Estimates, from a fitted model

ML-estimated bulk modulus B [GPa]:
W3Ir = 352
Li2Fe = 30.9
GaNaSi2As4O12 = 46.5
ZnMgAsF = 67
Zr0.92Ti0.08S3 = 45.4
W2CaSe2O11 = 51
Sr3P2.8As1.2 = 46.8
Ti0.95Ta0.05 = 106
Al2MgSe4 = 44.3
Nb3.9Pt0.1 = 181
RbEuFe4P4 = 62
Li3BH6 = 19.7
Fe2.2Ti0.8O4 = 148
Sn2In2O7 = 202
Cr2Zn3Ge6O18 = 127
Fe0.66Mn0.34 = 134